Calculated results with some random noise added

polar orthorhombic HfO2 (space group Pca21, No. 29), Sr_Hf–F_O complex by approximate HSE (remark: the host may rearrange around F_O–Sr_Hf(+2); the host may rearrange around Sr_Hf(+1)) -> binding energy (positive if they attract) (F_O(+1) + Sr_Hf(+1) → F_O–Sr_Hf(+2)) 0.34 eV
ordered Hf0.5Zr0.5O2 (space group Pc, No. 7), Sc_Hf–Ga_Hf complex, modeled as an ordered alloy by approximate HSE (remark: the host may rearrange around Ga_Hf–Sc_Hf(0)) -> binding energy (positive if they attract) (Ga_Hf(0) + Sc_Hf(0) → Ga_Hf–Sc_Hf(0)) 0.97 eV
α-quartz GeO2 (space group P3121), Hf on Ge's site next to Si on Ge's site by approximate HSE -> binding energy (positive if they attract) (between neutral defects) -0.52 eV
wurtzite AlN (space group P63mc), C on N's site next to Ga on Al's site by approximate HSE -> binding energy (positive if they attract) (C_N(0) + Ga_Al(0) → C_N–Ga_Al(0)) -0.24 eV
GaN, F_i–Ca_Ga complex by approximate HSE (remark: Ca_Ga–F_i can rearrange into a lower defect; F_i can rearrange into a lower defect) -> binding energy (positive if they attract) (Ca_Ga(-1) + F_i(-1) → Ca_Ga–F_i(-2)) 0.11 eV
InP, Se_P–Mg_In complex by approximate HSE -> binding energy (positive if they attract) (Mg_In(-1) + Se_P(+1) → Mg_In–Se_P(0)) 0.42 eV
α-Al2O3 (space group R-3c), C on Al's site next to Ca on Al's site by approximate HSE -> binding energy (positive if they attract) (C_Al(0) + Ca_Al(-1) → C_Al–Ca_Al(-1)) 0.61 eV
diamond cubic Si (space group Fd-3m), B on Si's site next to Pt on Si's site by approximate HSE -> binding energy (positive if they attract) (B_Si(-1) + Pt_Si(+2) → B_Si–Pt_Si(+1)) 0.71 eV